Neural-network predictions for possibly hypothetical materials

ML-HSE06 predicts that O-site N in Li$_{3}$PO$_{4}$ [Pmn2$_{1}$] (remark: further charges may be stable) has a (0/1−) thermodynamic transition level above the valence band edge of 3.47 eV. ML-HSE06 predicts that O-site N in CsK$_{2}$Ho(PO$_{4}$)$_{2}$ [P-3m1] (remark: further charges may be stable; 4f levels left out) has a (0/1−) thermodynamic transition level above the valence band edge of 2.72 eV. ML-DD-RSH-CAM predicts that the F vacancy in SbNF$_{2}$ [Cmc2$_{1}$] (remark: further charges may be stable) has a (0/1−) thermodynamic transition level above the valence band edge of 4.35 eV. ML-HSE06 gives C on O's site in BaPdTeO6 [P312] (remark: further charges may be stable) a (0/1−) thermodynamic transition level above the valence band edge of 2.69 eV. ML-r²SCAN with HSE06 band edges predicts that Zn-site Zr in ZnGeO$_{3}$ [Pmma] (remark: further charges may be stable) has a (0/1−) thermodynamic transition level above the valence band edge of 3.58 eV. ML-HSE06 predicts that a Hg-on-Al antisite in HgAlAsSe [P-42$_{1}$m] (remark: further charges may be stable) has a (0/1−) thermodynamic transition level above the valence band edge of 0.19 eV. ML-r²SCAN with HSE06 band edges predicts that Si-site Ta in CdSiAsP [I2$_{1}$2$_{1}$2$_{1}$] (remark: further charges may be stable) has a (0/1−) thermodynamic transition level above the valence band edge of 1.56 eV. ML-r²SCAN with HSE06 band edges predicts that Si-site Co in SiC [P6$_{3}$mc] (remark: further charges may be stable) has a (0/1−) thermodynamic transition level above the valence band edge of 1.69 eV. ML-r²SCAN with HSE06 band edges gives Zn-site Rh in Zn$_{2}$Si$_{2}$As$_{3}$P [C2] (remark: further charges may be stable) a (0/1−) thermodynamic transition level above the valence band edge of 1.06 eV. ML-r²SCAN+rVV10 with HSE06 band edges gives the In vacancy in AgInOSe [Cc] (remark: further charges may be stable) a (0/1−) thermodynamic transition level above the valence band edge of 0.43 eV. ML-r²SCAN with HSE06 band edges gives Al-site Ta in Ca$_{4}$Al$_{2}$Si$_{2}$O$_{11}$ [C2] (remark: further charges may be stable) a (0/1−) thermodynamic transition level above the valence band edge of 5.79 eV. ML-HSE06 gives Zr-site Cu in Ba$_{2}$ZrO$_{4}$ [I4/mmm] (remark: further charges may be stable) a (0/1−) thermodynamic transition level above the valence band edge of 1.08 eV.